# ML estimates for real and hypothetical materials (not simulated directly)

[ML-r²SCAN+rVV10] SnCdLi₂F₆ (No. 146): electron mass (along c) = 0.91 m_e
[ML-r2SCAN] NbPr₃O₄S₃ (No. 33): electron mass (along c) = 4.4 m_e
[ML-r²SCAN+U] Bi₅V₁₀Cs₃Fr₂O₃₅ (No. 1): electron mass (along c) = 6.0 m_e
[ML-r2SCAN] Zn₂HgCs₃F₉ (No. 164): electron mass (along c) = 0.57 m_e
[ML-r²SCAN+rVV10] Be₃MgTe₄ (No. 121): electron mass (along c) = 0.54 m_e
[ML-r²SCAN+U] MgCaMoO4 (Imma): electron mass (along c) = 5.7 m_e
[ML-r2SCAN] chalcopyrite-type BeSiP₂: electron mass (along c) = 0.46 m_e
[ML-r²SCAN+rVV10] SnK₃Rb₃Br₈ (No. 166): electron mass (along c) = 0.97 m_e
[ML-r2SCAN] FrSbH₄ (No. 63): electron mass (along c) = 0.47 m_e
[ML-r²SCAN+U] Li₃La₂CaO₉ (No. 62): electron mass (along c) = 10.6 m_e
[ML-r2SCAN] Ca5Fe2P6 (Pbam): electron mass (along c) = 0.53 m_e
[ML-r2SCAN] NCuC₂ (No. 123): electron mass (along c) = 0.49 m_e
[ML-r²SCAN+rVV10] PbK₂TeCl₂ (No. 139): electron mass (along c) = 3.5 m_e
[ML-r²SCAN+rVV10] AgCe₂TlS₄ (No. 63): electron mass (along c) = 9.4 m_e
[ML-r²SCAN+rVV10] Ag₃K₂FrAs₂ (No. 166): electron mass (along c) = 0.56 m_e
[ML-r²SCAN+rVV10] KCe2CuS4 (Cmcm): electron mass (along c) = 4.0 m_e
[ML-r²SCAN+rVV10] Zn14H12N4PbO2 (Pc): electron mass (along c) = 0.56 m_e
[ML-r²SCAN+U] V₄GaSbAu₄O₁₈ (No. 65): electron mass (along c) = 1.24 m_e
[ML-r²SCAN+U] RhNiTeO₆ (No. 102): electron mass (along c) = 9.7 m_e
[ML-r²SCAN+rVV10] Ag₃RbKCsP₂ (No. 78): electron mass (along c) = 0.74 m_e
[ML-r2SCAN] Al₂Bi₂Rb₂O₇ (No. 164): electron mass (along c) = 1.25 m_e
[ML-r²SCAN+rVV10] Al₂GaBiO₆ (No. 15): electron mass (along c) = 0.70 m_e
[ML-r2SCAN] BaZnSb₂Os₂O₁₂ (No. 14): electron mass (along c) = 4.8 m_e
[ML-r²SCAN+rVV10] K4Rb2TeSi (P-6m2): electron mass (along c) = 0.281 m_e
[ML-r2SCAN] PrSbO2Se (Cmcm): electron mass (along c) = 0.48 m_e
[ML-r²SCAN+rVV10] GeMo₂Se₆ (No. 187): electron mass (along c) = 0.92 m_e
[ML-r²SCAN+rVV10] K2CeBr2F4 (I4/mmm): electron mass (along c) = 40 m_e
[ML-r2SCAN] Rb₃YSc₂O₆ (No. 164): electron mass (along c) = 0.93 m_e
[ML-r²SCAN+rVV10] SnCsFBr₂ (No. 1): electron mass (along c) = 0.86 m_e
[ML-r²SCAN+rVV10] Bi₂Sr₃Rb₃ (No. 166): electron mass (along c) = 0.29 m_e
[ML-r2SCAN] NiAgNaF₄ (No. 52): electron mass (along c) = 0.56 m_e
[ML-r2SCAN] K2Pb(TeO4)2 (R-3m): electron mass (along c) = 0.91 m_e